OsTeS (No. 198), nitrogen replacing sulfur by ML-DFT-HSE06 (remark: further charges may be stable) → (0/-) level's depth below the conduction band minimum 0.59 eV
Ca3FeAg (Cmcm) by ML-DFT-r2SCAN → reflectivity at 450 nm 54.4 %
Mn<sub>8</sub>Fe<sub>22</sub>Sn<sub>12</sub>Pt<sub>15</sub>Rh<sub>9</sub> (No. 215) by ML-DFT-r2SCAN → energy of the lowest non-ferromagnetic order relative to the ferromagnetic state 20 meV per magnetic atom
Sr2Ge2O7 (P43212) by ML-DFT-r2SCAN → highest thickness-shear piezoelectric coupling K² 0.1 %